Estimates, from a fitted model

compound | ML-estimated energy gap [electronvolts]
Bi3Se2ClO11 = 3.59
Bi2Te1.61Se1.39 = 0.22
BaAg2GeTe4 = 0.93
Cu2CdGe0.4Sn0.6Se4 = 1.01
AlAs0.14Sb0.86 = 1.59
K6PS5Cl = 3.35
Be2ScAsO6 = 5.23
K10Ba4Si4S17 = 3.93